Predictions of a model fitted to DFT for known or invented materials (not simulated directly).

Task: estimate the ML-r2SCAN result for GdZn2 (P6/mmm, hexagonal).
Answer: longitudinal sound speed 3.83 km/s

Q: What does ML-r2SCAN give for Pt2RhPd (P4/mmm, tetragonal)?
A: The longitudinal sound speed is 4.63 km/s.

Q: What does ML-r2SCAN+rVV10 give for SrCaBeP2 (Cmc21)?
A: The longitudinal sound speed is 6.03 km/s.

Q: What does ML-r2SCAN give for Mg4Ir2SiZn (R-3m)?
A: The longitudinal sound speed is 4.92 km/s.

Task: estimate the ML-r2SCAN result for Zn9Ga2Al (P4/mmm, tetragonal).
Answer: longitudinal sound speed 4.02 km/s

Q: What does ML-r2SCAN give for Mn3CrIn12Ir6Pd3 (R-3m)?
A: The longitudinal sound speed is 4.08 km/s.

Task: estimate the ML-r2SCAN result for Ba3Pt2Cu2 (C2/m, monoclinic).
Answer: longitudinal sound speed 2.85 km/s

Q: What does ML-r2SCAN+rVV10 give for ordered PtTe0.5S1.5 (C2/m, monoclinic)?
A: The longitudinal sound speed is 2.95 km/s.

Q: What does ML-r2SCAN give for Ti2Zn6PbO12 (R-3)?
A: The longitudinal sound speed is 6.16 km/s.

Q: What does ML-r2SCAN give for Mg2Mn3Ge (P-3m1, trigonal)?
A: The longitudinal sound speed is 4.99 km/s.

Task: estimate the ML-r2SCAN+U result for BaCo2Cu2Ag2F12 (Cm, monoclinic).
Answer: longitudinal sound speed 4.28 km/s

Q: What does ML-r2SCAN+U give for CsMgSc7Cr8F48 (C2/m, monoclinic)?
A: The longitudinal sound speed is 5.87 km/s.

Task: estimate the ML-r2SCAN result for SrSnGe (P3m1, trigonal).
Answer: longitudinal sound speed 3.91 km/s

Task: estimate the ML-r2SCAN result for Sc4CoCu2Ag (R-3m, rhombohedral).
Answer: longitudinal sound speed 5.09 km/s

Q: What does ML-r2SCAN give for Zn2NiAuO (P4/mmm)?
A: The longitudinal sound speed is 4.40 km/s.

Task: estimate the ML-r2SCAN result for Pt2In3 (P-3m1, trigonal).
Answer: longitudinal sound speed 3.89 km/s